# Approximate values from a learned model for materials that may not exist

interface between Mo(110) and BaO(001)
functional: ML-r2SCAN+rVV10 with HSE06 band edges
electron Schottky barrier: 0.49 eV

In0.3125Al0.125Ga0.5625P/In0.375Ga0.625As0.0625P0.9375 on GaAs0.875Sb0.125(001)
functional: ML-HSE06 + spin-orbit coupling
remark: this method failed a lab check
band offset VBM(In₀.₃₁₂₅Al₀.₁₂₅Ga₀.₅₆₂₅P) − VBM(In₀.₃₇₅Ga₀.₆₂₅As₀.₀₆₂₅P₀.₉₃₇₅): -0.07 eV

Si₄ON₄H₂ (Cmc2₁)
functional: ML-r²SCAN
remark: without LO-TO splitting
highest Γ-point phonon frequency: 2738 cm^-1

IrSbSe (P2₁3), As_Se defect
functional: ML-r2SCAN with HSE06 band edges
remark: further charges may be stable
E(+/0) - E_VBM: 0.15 eV

Ca₁₀V₃As₃IBrO₂₄ (P1̄)
functional: ML-r²SCAN
average electron effective mass: 7.2 m0

Na5Sr8Fe4N6 (I4/mmm)
functional: ML-r²SCAN
estimated bandgap: 0.00 eV

monolayer α-In2Se3 (tetrahedral In down) on Ga(010)
functional: ML-r2SCAN+rVV10
work of separation without relaxation: 0.47 J m-2

Tl₂MgO₄ (P4/ncc)
functional: ML-PBEsol+U
ion-clamped dielectric constant: 6.31

single-layer BiOBr/graphite interface
functional: ML-r2SCAN+rVV10
work of separation without relaxation: 0.26 J m-2

a-SiO₂-Al₂O₃-Y₂O₃ (molar ratio 73.4:15.2:11.4)
functional: ML-r2SCAN+rVV10
remark: a learned potential made the glass
ρ: 3.00 g/cm3

Ga₄Sb₂O₉ (P4/mnc)
functional: ML-r²SCAN
E_form: -1.83 eV per atom

Ta₄Ti₂Co₆B₁₈Ru₃ (Immm)
functional: ML-r²SCAN
estimated bandgap: 0.00 eV

single-layer ZrS₃/NbN(100) interface
functional: ML-r2SCAN+rVV10 with HSE06 band edges
remark: this method failed a lab check
electron Schottky barrier: 0.16 eV

Cs₇BeSb₄Au (P4)
functional: ML-r2SCAN+rVV10
E_form: -0.56 eV per atom

K₄AlRhF₁₀ (P4/m)
functional: ML-r²SCAN
E_form: -3.01 eV per atom

LaAl₀.₇₅Y₀.₂₅O₃/BiAl₀.₅Ga₀.₅O₃ heterojunction, strained to K₀.₅Na₀.₅TaO₃ (001)
functional: an ML model of a dielectric-dependent hybrid + spin-orbit coupling
remark: this method failed a lab check
band offset VBM(LaAl₀.₇₅Y₀.₂₅O₃) − VBM(BiAl₀.₅Ga₀.₅O₃): -0.80 eV